Surrogate-model predictions

rutile GeO2, Mg_Ge-Ni_i associate by ML-DFT-HSE06 -> complex binding energy for neutral defects (positive means attraction) 5.49 eV